rhombohedral SrSn₂As₂(0001) on a tetragonal CuGaS₂(103) substrate | ML-r2SCAN+rVV10 (remark: this method failed a lab check) | W_sep 0.58 J m-2
L12 VRh₃(100) on a cubic CdSe(110) substrate | ML-r2SCAN+rVV10 (remark: this method failed a lab check) | W_sep 2.24 J m-2
fcc Cu(111) on a cubic SrSe(100) substrate, coincidence cell 2 | ML-r2SCAN+rVV10 (remark: this method failed a lab check) | W_sep 0.90 J m-2
P21/m TiS3(001) on Fm-3m Li2O(111), fit 2 | ML-r2SCAN+rVV10 (remark: this method failed a lab check) | W_sep 0.34 J m-2